# Estimates from a network trained on simulations for possibly hypothetical materials (not first-principles results)

We ran ML-r²SCAN+rVV10 on ScPt(111) deposited on BP(110) (remark: this method failed a lab check) and found that its work of separation is 2.48 J/m².
When R-3c Ba3W2O9(01-12) on I-42d CuInS2(110) is calculated with ML-r²SCAN+rVV10 (remark: this method failed a lab check), the work of separation is 0.65 J/m².
When Pr(0001) deposited on CaF2(111) is calculated with ML-r²SCAN+rVV10 (remark: this method failed a lab check), the work of separation is 0.63 J/m².
When Fm-3m KF(100) on Fm-3m KBr(100), fit 2 is calculated with ML-r²SCAN+rVV10 (remark: this method failed a lab check), the work of separation is 0.20 J/m².
When YAlO3(110) deposited on KMgH3(100), fit 3 is calculated with ML-r²SCAN+rVV10 (remark: this method failed a lab check), the work of separation is 1.17 J/m².
We ran ML-r²SCAN+rVV10 on NbB2(11-20) deposited on SnSb2Te4(0001) (remark: this method failed a lab check) and found that its work of separation is 1.15 J/m².
When Pnma LaRhO3(100) on Fm-3m HfO2(110), fit 2 is calculated with ML-r²SCAN+rVV10 (remark: this method failed a lab check), the work of separation is 2.37 J/m².
When ZnGa2O4(100) deposited on BaO(100) is calculated with ML-r²SCAN+rVV10 (remark: this method failed a lab check), the work of separation is 1.47 J/m².